Estimates from a network trained on simulations for materials that may not exist

Task: estimate the ML-DFT (r2SCAN) result for ScRh on BP(001).
Answer: interface energy 0.8 J/m²

Task: estimate the ML-r2SCAN+rVV10 with HSE06 band edges result for aluminum niobate (001) covered by Pm(0001) (remark: this method failed a lab check; 4f levels left out).
Answer: electron barrier 0.3 eV

Task: estimate the ML-r2SCAN+rVV10 result for melt-quenched amorphous Ga0.23Te0.65Se0.12 (remark: a learned potential made the glass).
Answer: formation energy -0.2 eV/atom

Task: estimate the ML-r2SCAN+rVV10 result for amorphous Ge49As15Se36 (remark: a learned potential made the glass).
Answer: Young's modulus 38 GPa

Q: What does ML-r2SCANh give for lanthanum niobate in P21/c, no. 14?
A: The predicted band gap is 4.7 eV.

Q: What does ML-hybrid DFT (HSE06) give for Ga2 Li1 Pt1 in Fm-3m, no. 225?
A: The predicted band gap is 0.0 eV.

Task: estimate the ML-DFT (r2SCAN) result for Ti3BeB5 in P4/mmm.
Answer: shear modulus 236 GPa

Q: What does ML-hybrid DFT (HSE06) give for Ag1 B4 Ba4 Li2 Na1 Te12 in Pc, no. 7?
A: The formation energy is -0.9 eV per atom.